{"formula": "cubic intermetallic V7Sn", "sg": "Pm-3", "xc": "ML-r²SCAN", "estimated band gap [eV]": 0.00}
{"formula": "bilayer LuS", "xc": "ML-r²SCAN+rVV10", "remark": "this method failed a lab check", "work of separation [J/m²]": 0.407}